Properties predicted by machine learning (not calculations):

## potassium sodium indium phosphide (K₂NaInP₂) in Ibam, (011)-oriented surface, from the bulk band edges
ML-r2SCAN+rVV10 results
ionization potential (IP): 3.63 eV

## Mg₂Ge₂AsP₃ (001) surface in C2, from the bulk band edges
ML-HSE results
ionization potential (IP): 4.94 eV